A fitted model's guesses for possibly hypothetical materials (not calculations).

Calculations on YGaS3 in P21/m with ML-r²SCAN and r²SCAN+rVV10 yield an optical permittivity ε_opt of 5.17.
With ML-r²SCAN+rVV10, we obtain for a-Ti₀.₆₈Zn₀.₁₄Ta₀.₁Si₀.₀₈Ox (remark: a learned potential made the glass) a formation energy per atom (E_form) of -3.08 eV per atom.